Output of a DFT surrogate for possibly hypothetical materials (not calculations).

According to ML-DFT (r2SCAN), ZnSc2O4 in Fd-3m, cubic has an average energy of the polar longitudinal-optic modes of 79.5 meV.
According to ML-DFT (r2SCAN), ZnCd2Bi3N3O3 in P-1, triclinic has an average energy of the polar longitudinal-optic modes of 41.8 meV.
According to ML-r2SCAN+rVV10 and r2SCAN, K4BeP2 in R-3m, rhombohedral has an average energy of the polar longitudinal-optic modes of 24.8 meV.
According to ML-DFT (r2SCAN), CuNiGaS3 in C222_1, orthorhombic has an average energy of the polar longitudinal-optic modes of 36.3 meV.
According to ML-DFT (r2SCAN), Zn6SbAs2N9 in Cmc2_1, orthorhombic has an average energy of the polar longitudinal-optic modes of 71.8 meV.
According to ML-DFT (r2SCAN), Bi3Al5O12 in Ia-3d, cubic has an average energy of the polar longitudinal-optic modes of 58.0 meV.
At the ML-DFT (r2SCAN) level, Ag2MgSiSe2S2 in Fmm2, orthorhombic shows an average energy of the polar longitudinal-optic modes of 33.9 meV.
At the ML-DFT (r2SCAN) level, K2Zn3S4 in Ibam shows an average energy of the polar longitudinal-optic modes of 27.4 meV.
At the ML-DFT (r2SCAN) level, BaNH in Pnma, orthorhombic shows an average energy of the polar longitudinal-optic modes of 44.2 meV.
At the ML-DFT (r2SCAN) level, Ag2CdGeSe2S2 in C2 shows an average energy of the polar longitudinal-optic modes of 23.4 meV.
According to ML-DFT (r2SCAN), La3AgO5 in R3m, rhombohedral has an average energy of the polar longitudinal-optic modes of 54.6 meV.
According to ML-DFT (r2SCAN), Pb2GeTiO6 in P4mm has an average energy of the polar longitudinal-optic modes of 56.8 meV.
According to ML-DFT (r2SCAN), YCuS3 in Pbcm has an average energy of the polar longitudinal-optic modes of 28.2 meV.
At the ML-DFT (r2SCAN) level, Tl2OSF2 in R-3m shows an average energy of the polar longitudinal-optic modes of 25.7 meV.
At the ML-DFT (r2SCAN) level, Cd2MnGaO4 in P-3m1, trigonal shows an average energy of the polar longitudinal-optic modes of 56.8 meV.
At the ML-DFT (r2SCAN) level, BiOCl in P4/ncc, tetragonal shows an average energy of the polar longitudinal-optic modes of 38.3 meV.
At the ML-DFT (r2SCAN) level, Ba6Lu9Bi3Pb2O26 in R-3, rhombohedral shows an average energy of the polar longitudinal-optic modes of 50.8 meV.
At the ML-DFT (r2SCAN) level, C30H30O4 in P-1 shows an average energy of the polar longitudinal-optic modes of 49.1 meV.
According to ML-r2SCAN+rVV10 and r2SCAN, AgAlSnTe4 in I-4, tetragonal has an average energy of the polar longitudinal-optic modes of 20.7 meV.
According to ML-DFT (r2SCAN), AlO in Immm has an average energy of the polar longitudinal-optic modes of 88.2 meV.
According to ML-DFT (r2SCAN), Gd2TaO5 in P-1, triclinic has an average energy of the polar longitudinal-optic modes of 59.2 meV.
According to ML-r2SCAN+rVV10 and r2SCAN, SbP2F5 in Immm, orthorhombic has an average energy of the polar longitudinal-optic modes of 39.1 meV.
According to ML-r2SCAN+rVV10 and r2SCAN, In7GaP8 in F-43m has an average energy of the polar longitudinal-optic modes of 43.0 meV.
According to ML-r2SCAN+rVV10 and r2SCAN, Cs4RbKSb2 in P-6m2, hexagonal has an average energy of the polar longitudinal-optic modes of 12.1 meV.